Estimated by a model fitted to DFT

{"formula": "film of SrRuO₃(010) [Pnma] on PrHg(110) [Pm3̄m]", "xc": "surrogate r²SCAN+rVV10", "W_sep [J/m^2]": 4.04}
{"formula": "film of Ga₂Se₃(010) [Cc] on GeSe(001) [Pnma]", "xc": "surrogate r²SCAN+rVV10", "W_sep [J/m^2]": 0.43}
{"formula": "film of Ta₂B(101) [I4/mcm] on VN(100) [Fm3̄m]", "xc": "surrogate r²SCAN+rVV10", "W_sep [J/m^2]": 3.99}
{"formula": "film of TiGa₃(001) [I4/mmm] on HfC(100) [Fm3̄m]", "xc": "surrogate r²SCAN+rVV10", "W_sep [J/m^2]": 2.2}